Machine-learning estimates, not calculations

cubic BAs (F-43m), Cl on As's site next to Hf on B's site by ML-HSE06 (remark: shallow levels aren't counted) -> +2/+1 level, VBM-referenced 0.43 eV